According to ML-DFT-r2SCAN, Ga4 P3 Sr2 (I-4m2) has a N(EF) of 0.190 per eV per atom.